Formula; Symmetry; Method; Shear modulus of elasticity [GPa]
Al3Hf2Ir2MgNi4Zn; No. 65; ML-r2SCAN meta-GGA; 69
GaS9Sc5; No. 2; ML-r²SCAN+rVV10; 33.4
C14H12CuN6NiO2; No. 15; ML-r²SCAN+rVV10; 7.6
NaCa2C6S2; P3m1; ML-r²SCAN+rVV10; 50